Machine-learning estimates for real and hypothetical materials

crystal & symmetry & case & functional & remark & result \\
\hline
monolayer GeSe on PdBi2 & - & - & ML-r2SCAN+rVV10 with HSE06 band edges & this method failed a lab check & electron barrier height 0.73 eV \\
KPtRb & P6$_3$/mmc & at 300 K & ML-DFT (r2SCAN) & - & lattice contribution to thermal conductivity in the isotopically pure limit 0.83 W/mK \\
Ag$_{16}$CoGe$_8$Hg$_8$Te$_{31}$ & P1 & - & ML-r2SCANh & - & predicted energy band gap 0.54 eV \\
HgIrLa$_4$S$_{10}$Si & R$\bar{3}$ & - & ML-DFT (r2SCAN) & without LO-TO splitting & highest Γ-point phonon frequency 502 1/cm \\
GaO$_4$Ta & Pbcn & (010)-oriented surface, from the bulk band edges & ML-hybrid DFT (HSE06) & - & valence band maximum below the vacuum level 8.10 eV \\
WSe$_2$ monolayer/NiSi$_2$(111) & - & - & ML-r2SCAN+rVV10 with HSE06 band edges & this method failed a lab check & electron barrier height 0.94 eV \\
MoSSe monolayer (S side down)/IrO$_2$(110) & - & - & ML-r2SCAN+rVV10 with HSE06 band edges & this method failed a lab check & electron barrier height 1.15 eV \\
NpTaO5 & C2/c & - & ML-DFT (r2SCAN) & - & electron effective mass m* 3.1 m_e \\